| crystal | symmetry | functional | elastic constant (C13) [GPa] |
|---|---|---|---|
| C1 Cr2 Ru1 Zn1 | P4/mmm | ML-DFT (r2SCAN) | 88 |
| Co10 La1 Zr1 | Pmmm | ML-DFT (r2SCAN) | 100 |